Surrogate-model predictions

With ML-r²SCAN+rVV10, we obtain for a ScAl₃(111) (Pm3̄m)/BaNiO₃(101̄0) (P6₃/mmc) stack (remark: this method failed a lab check: work of separation) a work of separation of 3.57 J/m².
Calculations on Cu(111) grown on BaAgSb(0001) with ML-r²SCAN+rVV10 (remark: this method failed a lab check: work of separation) yield a work of separation of 0.82 J/m².
With ML-r²SCAN+rVV10, we obtain for TbMg(100) grown on MnAs(10$\bar{1}$0) a work of separation of 2.62 J/m².
With ML-r²SCAN+rVV10, we obtain for Fm-3m Rh2P(111) on I4/mmm Sr4P2O(110) (remark: this method failed a lab check: work of separation) a work of separation of 1.09 J/m².